These calculated values have been blurred a little, so none is exact

With approximate HSE06, we obtain for the Ti–C complex (TiHf–CO) in HfO2 [Pca2_1, orthorhombic] a (-3/-4) transition level above the valence band of 6.21 eV. Calculations on interstitial N in wurtzite AlN [P63mc] with approximate HSE06 yield a (+1/0) donor level above the valence band of 2.42 eV.